formula, symmetry, case, theory, remark, IP [eV]
monoclinic Cl₆In₂U(010) surface, No. 14, -, ML-r²SCAN+rVV10, -, 5.81
rhombohedral GdO₃Y(112̄0) surface, No. 148, -, ML-r²SCAN, -, 4.95
orthorhombic Ba₃S₇Zr₂(010) surface, No. 65, -, ML-r²SCAN+rVV10, -, 4.72
GeTeS, P21/c, (010) surface, ML-r²SCAN+rVV10, -, 5.55
K2Ta4Mo2O17, P-3m1, (10-12) surface, ML-r²SCAN, -, 7.07
rhombohedral CdCs₄Sb₂(0001) surface, No. 166, -, ML-r²SCAN+rVV10, -, 2.35
tetragonal As₄Cu₆Li₄Na₂S₁₃(301) surface, No. 121, -, ML-r²SCAN, -, 4.85
orthorhombic AsLiMg(011) surface, No. 62, -, ML-r²SCAN, -, 3.92
Hf3O3N2, Cmcm, (100) surface, ML-r²SCAN, -, 5.26
trigonal strontium metaniobate (SrNb₂O₆), No. 147, (101̄1) face, ML-r²SCAN, -, 7.44
rhombohedral BaCdFP(0001) surface, No. 166, -, ML-r²SCAN, -, 3.14
CaSi10N14, P3m1, (11-20) surface, ML-r²SCAN, -, 5.73
Li3InF6, P21/c, (001) surface, ML-r²SCAN, -, 8.65
pyrochlore Mn₂O₇Sc₂(211) surface, -, -, ML-r²SCAN+U, -, 5.74
CrHfSbO6, Pnc2, (100) surface, ML-r²SCAN, -, 6.23
monoclinic NbO₆PrSr₂(100) surface, No. 14, -, ML-r²SCAN, 4f levels left out, 5.31
tetragonal Al₂HfO₅(100) surface, No. 127, -, ML-r²SCAN, -, 6.63
Sr5CaBr12, C2/m, (100) surface, ML-r²SCAN+rVV10, -, 7.37
rhombohedral NbO₆₄Sr₂₄V₁₅(101̄7) surface, No. 160, -, ML-r²SCAN, -, 5.65
tetragonal As₃GaGeMg(110) surface, No. 122, -, ML-r²SCAN, -, 5.29
Ag2HfS3, C2/m, (201) surface, ML-r²SCAN, -, 5.82
LaTiTaO6, P-3, (01-12) surface, ML-r²SCAN, -, 7.13
C12H8Ca2O6, P21/c, (010) surface, ML-r²SCAN+rVV10, -, 5.67
monoclinic Al₂BiEuO₁₂Sr₆(100) surface, No. 14, -, ML-r²SCAN, -, 3.62